Neural-network predictions for possibly hypothetical materials (not simulated directly):

Na2HgO2(001) on NaInS2(10-11) / ML-r²SCAN+rVV10 (remark: this method failed a lab check) / work of separation: 0.38 J m-2
Ti-terminated Ti2AlC(0001) with a nickel(001) overlayer / ML-r²SCAN+rVV10 (remark: this method failed a lab check) / work of separation: 5.63 J m-2
Ni3Fe4V4MnO20 [P21, monoclinic] / ML-HSE06 / estimated bandgap: 2.38 eV
strontium selenogallate [Cccm, orthorhombic] / ML-r2SCAN (remark: without LO-TO splitting) / highest optical phonon frequency at Γ: 291 cm-1
Si11H17NO2 [P21, monoclinic] / ML-r²SCAN+rVV10 / hole mass: 3.9 m₀
ZrRu on top of silicon(100), with segregated Ti / ML-r²SCAN with HSE06 band edges (remark: this method failed a lab check) / electron injection barrier: 0.33 eV
iron diphosphide (101) covered by trigonal lanthanum oxide (0001) / ML-r²SCAN+rVV10 with HSE06 band edges / VBM of La2O3 relative to FeP2: -2.22 eV
Be4Si2C5 [P-3m1] / ML-r2SCAN / shear modulus G: 142 GPa